Machine-learning estimates, not calculations

Within surrogate r2SCAN+rVV10, Pb(100) on top of YScO3(100) (remark: this method failed a lab check: work of separation) is found to have an ideal work of separation (W_sep) of 0.6 J m-2.